Throughout this document, values are a machine-learned model's estimates of what the named functional would produce, not calculations or measurements. Some random noise has been added.

Within ML-estimated r2SCAN+rVV10, the work of separation (relaxed separated slabs minus the joined interface, per unit area, with the impurity on its preferred side) for bismuth(0001) in contact with hafnium disilicide (111) across an interface containing sulfur impurities at 5.3e14 cm⁻² (remark: this method has passed no lab check, and failed one on pairs that react) comes to 0.4 J m-2.
The value we adopt for the ML-estimated r2SCAN relaxed film-substrate work of separation of polar orthorhombic hafnia-structured hafnium oxide (210) coated with palladium(111), with carbon at a coverage of 0.50 ML at the boundary (remark: not checked against measurements) is 0.75 J m-2.
Checked the ML-estimated r2SCAN+rVV10 relaxed work of separation (impurity left on the energetically preferred surface) for the yttrium(0001)/magnesium oxide (001) junction incorporating 11.4 oxygen atoms per square nanometre (remark: this method failed a lab check: a work of adhesion's change between two substrates) and got about 0.8 J m-2.
The value we adopt for the ML-estimated r2SCAN+rVV10 impurity-modified work of separation of cerium(001) on tantalum hemicarbide (011̄2) with 1.3e15 fluorine atoms per square centimetre between them (remark: this method has passed no lab check, and failed one on pairs that react) is about 1.69 J m-2.
ML-estimated r2SCAN+rVV10 predicts the work of separation (relaxed separated slabs minus the joined interface, per unit area, with the impurity on its preferred side) for the bismuth(0001)/molybdenum disilicide (110) junction incorporating an amount of boron equivalent to 0.57 ML (remark: this method has passed no lab check, and failed one on pairs that react) to be 1.11 J m-2.
The ML-estimated r2SCAN value of the relaxed interfacial work of separation for the silver(001)/ditungsten carbide (111) interface after the addition of 1.1e15 carbon atoms per square centimetre (remark: not checked against measurements) is 1.02 J m-2.
ML-estimated r2SCAN | the palladium(001)/β-silicon nitride-structured silicon nitride (0001) interface with phosphorus at a dose of 8.0e14 cm^-2 (remark: not checked against measurements) | relaxed work of separation (impurity left on the energetically preferred surface) | 0.8 J m-2
Based on ML-estimated r2SCAN, the interfacial work of separation (both surfaces relaxed, impurity retained by the one that binds it more strongly) for titanium(0001) in contact with yttrium fluoride (001) across an interface containing carbon at 0.58 monolayer coverage (remark: not checked against measurements) is estimated at 1.9 J m-2.
If ML-estimated r2SCAN is used for a film of magnesium(0001) on zirconium carbide (001) with 4.9 atoms/nm² of carbon at the interface (remark: not checked against measurements), the resulting relaxed adhesion energy (work per area to split the interface, minimized over which surface keeps the impurity) is 1.8 J m-2.
In this work, the interfacial work of separation for the nickel monoaluminide (110)/lithium aluminate (100) boundary decorated with an amount of nitrogen equivalent to 0.14 ML (remark: this method failed a lab check: a work of adhesion's change between two substrates) at the ML-estimated r2SCAN+rVV10 level is 0.6 J m-2.
